formula & method & remark & ε(0) \\
\hline
amorphous Pb0.31Ni0.25P0.33Te0.11 & ML-r2SCAN & a learned potential made the glass & 26 \\
amorphous Ge0.65S0.35 & ML-r2SCAN & a learned potential made the glass & 21 \\